{"formula": "erbium oxide fluoride", "sg": "P4/nmm, tetragonal", "case": "vacancy on the Er sublattice (V(Er)), at the allowed chemical potentials that minimize its formation energy", "xc": "ML-r²SCAN with HSE06 band edges", "remark": "further charges may be stable", "formation energy for E_F in the middle of the band gap [eV]": 0.55}
{"formula": "Mg12Cd5InTe6S12", "sg": "Cm", "xc": "ML-HSEsol", "E_f [eV per atom]": -1.13}
{"formula": "U7CoCu7F44", "sg": "Pna21, orthorhombic", "case": "(010) facet, from the bulk band edges", "xc": "ML-r²SCAN+U", "ionization energy [eV]": 6.75}
{"formula": "PtBe2", "sg": "I4/mmm", "xc": "ML-r2SCAN meta-GGA", "E_f [eV per atom]": -0.56}
{"formula": "AgNbO3–CaxPb1−xSnO3 (x = 0.5) heterointerface on KTaO3(001)", "xc": "an ML model of a dielectric-dependent hybrid+SOC", "remark": "this method failed a lab check", "valence band offset ΔE_v (positive if lower in Ca0.5Pb0.5SnO3) [eV]": 0.01}
{"formula": "PbSbO2Br", "sg": "Cmcm, orthorhombic", "xc": "ML-HSE06 hybrid DFT", "high-frequency dielectric constant": 5.28}
{"formula": "Cu4Si3NiPd2", "sg": "Fm-3m, cubic", "xc": "ML-r2SCAN meta-GGA", "intraband plasma frequency [eV]": 6.01}
{"formula": "glassy aluminum silicon zirconium oxide (Al0.58Si0.32Zr0.1O1.71)", "xc": "ML-r2SCAN meta-GGA", "remark": "a learned potential made the glass", "static dielectric constant": 7.7}